Estimates for ideal, clean interfaces

When BaF₂(110) on Rb₂S(110) is calculated with ML-estimated r2SCAN+rVV10, the work of separation is 0.4 J/m².
When P-3m1 CaMg2Bi2(0001) on Fm-3m LiH(100) is calculated with ML-estimated r2SCAN+rVV10, the work of separation is 0.5 J/m².
When Fe(111) on BiSe₂(101̄) is calculated with ML-estimated r2SCAN+rVV10 (remark: this method failed a lab check: work of separation), the work of separation is 2.6 J/m².
We ran ML-estimated r2SCAN+rVV10 on I4/mmm VNi3(001) on R-3m KLaO2(10-14) (remark: this method failed a lab check: work of separation) and found that its work of separation is 1.4 J/m².
When Ag₂F(101̄0) on LaCu₂(101̄1) is calculated with ML-estimated r2SCAN+rVV10, the work of separation is 2.7 J/m².
We ran ML-estimated r2SCAN+rVV10 on SrTiO₃(100) on CuBSe₂(101) and found that its work of separation is 0.7 J/m².
We ran ML-estimated r2SCAN+rVV10 on ThIr₅(101̄0) on SiC(110) [F4̄3m] (remark: this method failed a lab check: work of separation) and found that its work of separation is 3.8 J/m².
When CuSe₂(001) on Hf(101̄0) is calculated with ML-estimated r2SCAN+rVV10, the work of separation is 3.9 J/m².
When GdAlO₃(001) on InNbO₄(010) is calculated with ML-estimated r2SCAN+rVV10, the work of separation is 1.7 J/m².
When WTe₂(001) on SnF₃(111) is calculated with ML-estimated r2SCAN+rVV10 (remark: this method failed a lab check: work of separation), the work of separation is 0.2 J/m².
When P63/mmc GaS(0001) on P-3m1 CaZn2As2(0001) is calculated with ML-estimated r2SCAN+rVV10, the work of separation is 0.3 J/m².
We ran ML-estimated r2SCAN+rVV10 on P63/mmc Be(10-11) on P63/mmc Ta3AlC2(0001) and found that its work of separation is 4.7 J/m².